The ML-estimated fundamental band gap of Bi$_{2}$ScS$_{4}$Cl (space group P4/mmm, no. 123) is roughly 1.76 eV.
The ML-estimated fundamental band gap of Cu$_{4}$Y$_{4}$Gd$_{6}$Ba$_{3}$O$_{22}$ is roughly 3.20 eV.